CaZr₂B₃Ir₂Ru₉ (R3̄m, rhombohedral) / ML-r2SCAN / universal elastic anisotropy (AU): 0.254
Li2YbBr2Cl2 (Cmc21) / ML-r2SCAN+U / universal elastic anisotropy (AU): 0.49
TeIr4Au5 (P4/mmm) / ML-r2SCAN / universal elastic anisotropy (AU): 1.53
RuOs3Si4 (R3) / ML-r2SCAN / universal elastic anisotropy (AU): 0.141
Fe2Au (Pnma) / ML-r2SCAN / universal elastic anisotropy (AU): 2.39
Er₂Co₂C₃ (C2/m, monoclinic) / ML-r2SCAN / universal elastic anisotropy (AU): 1.07
FeGd₂SnO₆ (P1, triclinic) / ML-r2SCAN+U / universal elastic anisotropy (AU): 0.46
YbLu₃Cu₃NiPb₄ (P6̄2m, hexagonal) / ML-r2SCAN / universal elastic anisotropy (AU): 0.186
Sr₄Er₂In₅ (P2/m, monoclinic) / ML-r2SCAN / universal elastic anisotropy (AU): 0.85
Hf₂Mn₆C (Fm3̄m, cubic) / ML-r2SCAN / universal elastic anisotropy (AU): 0.177
Ti₃Ni₄Au (P31m, trigonal) / ML-r2SCAN / universal elastic anisotropy (AU): 0.80
YMgTe₄P₄Pt₁₄ (Cmmm, orthorhombic) / ML-r2SCAN / universal elastic anisotropy (AU): 0.75
Hf₄Sm₁₁S₂₂ (C2/m, monoclinic) / ML-r2SCAN / universal elastic anisotropy (AU): 0.43
La₂Cu₇Al₃ (P1, triclinic) / ML-r2SCAN / universal elastic anisotropy (AU): 0.37
Na₄PbO₄ (P4/mbm, tetragonal) / ML-r2SCAN / universal elastic anisotropy (AU): 0.265
Er₃Nb₁₃Rh₂ (P6/mmm, hexagonal) / ML-r2SCAN / universal elastic anisotropy (AU): 0.128